# Properties predicted by machine learning (not first-principles results)

Calculations on N on S's site in HgS (P3221) with an ML model of the study of a defect (r2SCAN+rVV10, against HSE06's band edges) (remark: further charges may be stable) yield a formation energy of the defect with the Fermi level at mid-gap, under growth conditions that favour it of 3.80 eV.
Calculations on a barium monovacancy (V_Ba) in BaMgGe2O6 (C2/c) (in the growth limit that most favours this defect) with ML-r2SCAN with HSE06 band edges (remark: further charges may be stable) yield a defect formation energy at mid-gap of 2.34 eV.
With ML-r2SCAN+rVV10 with HSE06 band edges, we obtain for a lithium antisite on the niobium site (Li_Nb) in KLi2NbSe4 (potassium lithium niobium selenide) (Ama2) (in the growth limit that most favours this defect) (remark: further charges may be stable) a defect formation energy at mid-gap of 1.91 eV.
With ML-r2SCAN with HSE06 band edges, we obtain for Tm on Th's site in ThSO (Pbam) (in the growth that favours it most) (remark: further charges may be stable) a defect formation energy at mid-gap of 0.44 eV.